Surrogate-model predictions

cubic ScPd3(110) deposited on cubic La2Zr2O7(110) by estimated r²SCAN+rVV10 (remark: this method failed a lab check: work of separation) → interface separation energy 1.4 J m⁻²
P-62m Pd2Si(11-21) on P63/mmc WS2(0001) by estimated r²SCAN+rVV10 (remark: this method failed a lab check: work of separation) → interface separation energy 0.6 J m⁻²
rhombohedral RbLaO2(0001) deposited on rhombohedral LaCuO2(11-20) by estimated r²SCAN+rVV10 → interface separation energy 0.4 J m⁻²
tetragonal Nb5Te4(100) deposited on cubic Co2MnSn(110) by estimated r²SCAN+rVV10 → interface separation energy 1.1 J m⁻²
tetragonal Mo3B2(110) deposited on orthorhombic SnS(100) by estimated r²SCAN+rVV10 (remark: this method failed a lab check: work of separation) → interface separation energy 2.4 J m⁻²
cubic AlSb(110) deposited on orthorhombic YCrO3(001) by estimated r²SCAN+rVV10 → interface separation energy 1.3 J m⁻²
hexagonal ZnO(11-20) deposited on orthorhombic GdScO3(001) by estimated r²SCAN+rVV10 → interface separation energy 1.8 J m⁻²
cubic NiAl(110) deposited on hexagonal Hf5Ge3(10-11) by estimated r²SCAN+rVV10 → interface separation energy 2.9 J m⁻²
trigonal Ho2O2Se(0001) deposited on cubic BP(110) by estimated r²SCAN+rVV10 → interface separation energy 0.9 J m⁻²
hexagonal Ta2AlC(0001) deposited on trigonal MgI2(0001) by estimated r²SCAN+rVV10 (remark: this method failed a lab check: work of separation) → interface separation energy 0.3 J m⁻²
I4/m Ga2Te5(121) on Fm-3m NiO(100) by estimated r²SCAN+rVV10 → interface separation energy 0.7 J m⁻²
Pt-ended PtCoO2(0001)–Zn(0001) interface by estimated r²SCAN+rVV10 (remark: this method has passed no lab check, and failed one on pairs that react) → work of interfacial separation per unit area 4 J m⁻²